Machine-learning estimates, not calculations

- Cmcm SrSn(111) on P63/mmc Zr(10-10): ML-predicted r2SCAN+rVV10 ideal work of separation (W_sep) 1.91 J m⁻²
- Ca2AsI(0001) with a gallium antimonide (111)A overlayer: ML-predicted r2SCAN+rVV10 ideal work of separation (W_sep) 0.5 J m⁻²
- CaAg(010) with a Cu2SnTe3(010) overlayer: ML-predicted r2SCAN+rVV10 ideal work of separation (W_sep) 1.49 J m⁻²
- P63/mmc Tc(10-10) on I-42d ZnSnP2(100): ML-predicted r2SCAN+rVV10 (remark: this method failed a lab check: work of separation) ideal work of separation (W_sep) 2.68 J m⁻²
- YCu5(10-10) with a hafnium(0001) overlayer: ML-predicted r2SCAN+rVV10 ideal work of separation (W_sep) 3.46 J m⁻²
- Cmcm BaPd(010) on Pm-3m BaMoO3(100): ML-predicted r2SCAN+rVV10 ideal work of separation (W_sep) 1.22 J m⁻²
- Ce(111) on LaAlO3(11−20) (rhombohedral perovskite structure): ML-predicted r2SCAN+rVV10 (remark: this method failed a lab check: a work of adhesion's change between two substrates) separation work 1.85 J m⁻²
- gallium(II) sulfide (0001) with a hexagonal lanthanum(0001) overlayer: ML-predicted r2SCAN+rVV10 (remark: this method failed a lab check: work of separation) ideal work of separation (W_sep) 1.06 J m⁻²
- tin dioxide (110) with a CaNb2O4(011) overlayer: ML-predicted r2SCAN+rVV10 ideal work of separation (W_sep) 2.26 J m⁻²
- gold(001) bonded to Mg-terminated magnesium diboride (0001) (aluminium diboride structure): ML-predicted r2SCAN+rVV10 (remark: this method has passed no lab check, and failed one on pairs that react) separation work 3.12 J m⁻²
- cubic lanthanum(100) with a Zr5Ge3(10-10) overlayer: ML-predicted r2SCAN+rVV10 ideal work of separation (W_sep) 2.42 J m⁻²
- Cu2ZnSiTe4(110) with a tin(110) overlayer: ML-predicted r2SCAN+rVV10 (remark: this method failed a lab check: work of separation) ideal work of separation (W_sep) 0.73 J m⁻²
- SrAu2O4(112) with a titanium monosilicide (001) overlayer: ML-predicted r2SCAN+rVV10 (remark: this method failed a lab check: work of separation) ideal work of separation (W_sep) 3.64 J m⁻²
- cubic copper(I) iodide (110) with a SrN2O6(110) overlayer: ML-predicted r2SCAN+rVV10 ideal work of separation (W_sep) 0.32 J m⁻²
- P-3m1 TiSe2(0001) on R-3m RbYS2(0001): ML-predicted r2SCAN+rVV10 (remark: this method failed a lab check: work of separation) ideal work of separation (W_sep) 0.28 J m⁻²
- Pd7Se2(001) with a Cu3Sn(001) overlayer: ML-predicted r2SCAN+rVV10 ideal work of separation (W_sep) 2.48 J m⁻²
- Pnma IrGe(001) on P-6m2 InSe(0001): ML-predicted r2SCAN+rVV10 (remark: this method failed a lab check: work of separation) ideal work of separation (W_sep) 0.48 J m⁻²
- lanthanum(001) bonded to Ca-terminated calcium zirconate (010) (orthorhombic perovskite structure): ML-predicted r2SCAN+rVV10 (remark: this method failed a lab check: a work of adhesion's change between two substrates) separation work 1.1 J m⁻²
- Nb3B4(001) with a niobium(110) overlayer: ML-predicted r2SCAN+rVV10 ideal work of separation (W_sep) 4.23 J m⁻²
- tin dioxide (110) with a platinum digermanide (010) overlayer: ML-predicted r2SCAN+rVV10 (remark: this method failed a lab check: work of separation) ideal work of separation (W_sep) 1.27 J m⁻²
- scandium(III) sulfide (001) with an In4Sn3O12(001) overlayer: ML-predicted r2SCAN+rVV10 ideal work of separation (W_sep) 1.44 J m⁻²
- LiRhO2(0001) with a SrMg(111) overlayer: ML-predicted r2SCAN+rVV10 (remark: this method failed a lab check: work of separation) ideal work of separation (W_sep) 1.88 J m⁻²
- Cmcm ScSi(001) on F-43m CdTe(110): ML-predicted r2SCAN+rVV10 (remark: this method failed a lab check: work of separation) ideal work of separation (W_sep) 0.87 J m⁻²
- NbIr3(100) with a Nb4AlC3(0001) overlayer: ML-predicted r2SCAN+rVV10 ideal work of separation (W_sep) 6.26 J m⁻²